Predictions of a model fitted to DFT for known or invented materials (not simulated directly)

Q: What does an ML model of the study of adsorption in HSE06 (starting from r2SCAN+rVV10's structures) give for the (100) surface of Mg3Zn2Cd4Hg3Te12 (P213)?
A: The adsorption energy of S by HSE06 is 0.46 eV.

Task: estimate the ML-RPBE result for a (110) slab of MgP₂ (Pna2₁, #33).
Answer: adsorption energy of CO by RPBE -0.41 eV

Task: estimate the ML-BEEF-vdW, on RPBE's structures result for the (110) surface of V2NiB2 (Immm).
Answer: adsorption energy of CO by BEEF-vdW -1.97 eV

Q: What does ML-DFT-r2SCAN give for a (0001) slab of Nb₂Ni₃In (P6₃/mmc, #194)?
A: The adsorption energy of O by r2SCAN is -1.42 eV.

Task: estimate the ML-DFT-r2SCAN result for a (202̄1) slab of FeIr₃ (P6₃/mmc, #194).
Answer: adsorption energy of H by r2SCAN -0.65 eV

Q: What does an ML model of the study of adsorption in HSE06+D4 (starting from r2SCAN's structures) give for a (110) slab of Sr₄Mg₂Al₂Si₂O₁₃ (Cmcm, #63)?
A: The adsorption energy of NH3 by HSE06+D4 is -1.24 eV.

Task: estimate the ML-DFT-r2SCAN result for a (101) slab of ScV₂O₆ (C2/m, #12).
Answer: adsorption energy of H by r2SCAN -0.57 eV

Task: estimate the ML-DFT-r2SCAN result for the (111) surface of Zn4Rh3 (P-42m).
Answer: adsorption energy of O by r2SCAN 0.24 eV